Learned estimates of DFT results for real and hypothetical materials (not simulated directly).

With ML-PBEsol+U, we obtain for Fe5MnP3O14 (No. 215) a static dielectric constant of 12.2.
Calculations on C in Al at 900 K with ML-r²SCAN yield a free energy of segregation to grain boundaries of -0.45 eV.
Calculations on In2CoCu2Te5 (No. 1) with ML-r²SCAN yield an electronic permittivity by r2SCAN of 12.6.
Calculations on the TiNa8O6 (0001) surface (No. 148) with ML-r²SCAN yield an ionization potential of 2.60 eV.